Surrogate-model predictions for known or invented materials:

an ML model of a dielectric-dependent hybrid + spin-orbit coupling run on junction between β-Al0.25In0.25Ga1.5O3 and β-AlGa0.75In0.25O3 on a (001) β-Al0.5In0.25Ga1.25O3 substrate (remark: this method failed a lab check) finished: ΔEc (β-AlIn0.25Ga0.75O3 relative to β-Al0.25In0.25Ga1.5O3) = 0.51 eV
an ML model of a dielectric-dependent hybrid + spin-orbit coupling run on junction between BaTiO3 and CaTi0.25Zr0.75O3 on a (001) AgTaO3 substrate (remark: this method failed a lab check) finished: ΔEc (CaZr0.75Ti0.25O3 relative to BaTiO3) = 1.14 eV
an ML model of a dielectric-dependent hybrid + spin-orbit coupling run on junction between SrHfO3 and KNbO3 on a (001) PbZr0.75Ti0.25O3 substrate (remark: this method failed a lab check) finished: ΔEc (KNbO3 relative to SrHfO3) = -3.04 eV
an ML model of a dielectric-dependent hybrid + spin-orbit coupling run on junction between β-Ga2O3 and β-In0.5Al0.5GaO3 on a (−201) β-In0.5Ga1.5O3 substrate (remark: this method failed a lab check) finished: ΔEc (β-Al0.5In0.5GaO3 relative to β-Ga2O3) = 0.31 eV
an ML model of a dielectric-dependent hybrid + spin-orbit coupling run on junction between β-Ga1.25Al0.75O3 and β-Al1.25In0.25Ga0.5O3 on a (001) β-Al0.5Ga1.5O3 substrate (remark: this method failed a lab check) finished: ΔEc (β-Al1.25In0.25Ga0.5O3 relative to β-Al0.75Ga1.25O3) = 0.00 eV
an ML model of a dielectric-dependent hybrid + spin-orbit coupling run on β-Al0.75Ga1.25O3/β-Al1.25In0.25Ga0.5O3 on β-Al0.5Ga1.5O3(010) (remark: this method failed a lab check) finished: ΔEc (β-Al1.25In0.25Ga0.5O3 relative to β-Al0.75Ga1.25O3) = -0.07 eV
an ML model of a dielectric-dependent hybrid + spin-orbit coupling run on junction between KSb0.25Nb0.75O3 and Sr0.5Pb0.5Sn0.75Ti0.25O3 on a (001) Sr0.5Pb0.5Hf0.75Ti0.25O3 substrate (remark: this method failed a lab check) finished: ΔEc (Sr0.5Pb0.5Sn0.75Ti0.25O3 relative to KNb0.75Sb0.25O3) = 1.54 eV
an ML model of a dielectric-dependent hybrid + spin-orbit coupling run on SrZrO3/PbTiO3 on BaTiO3(001) (remark: this method failed a lab check) finished: ΔEc (PbTiO3 relative to SrZrO3) = -1.93 eV
an ML model of a dielectric-dependent hybrid + spin-orbit coupling run on junction between PbTiO3 and BiInO3 on a (001) SrHf0.25Ti0.75O3 substrate (remark: this method failed a lab check) finished: ΔEc (BiInO3 relative to PbTiO3) = 0.96 eV
an ML model of a dielectric-dependent hybrid + spin-orbit coupling run on junction between β-Ga1.25Al0.75O3 and β-In0.25Al0.75GaO3 on a (010) β-Al1.25In0.25Ga0.5O3 substrate (remark: this method failed a lab check) finished: ΔEc (β-Al0.75In0.25GaO3 relative to β-Al0.75Ga1.25O3) = -0.30 eV
an ML model of a dielectric-dependent hybrid + spin-orbit coupling run on junction between β-Ga1.25Al0.75O3 and β-Ga0.5Al1.5O3 on a (001) β-Ga2O3 substrate (remark: this method failed a lab check) finished: ΔEc (β-Al1.5Ga0.5O3 relative to β-Al0.75Ga1.25O3) = 0.64 eV
an ML model of a dielectric-dependent hybrid + spin-orbit coupling run on β-Al0.25Ga1.75O3/β-Al0.5In0.5GaO3 on β-In0.25Ga1.75O3(010) (remark: this method failed a lab check) finished: ΔEc (β-Al0.5In0.5GaO3 relative to β-Al0.25Ga1.75O3) = -0.25 eV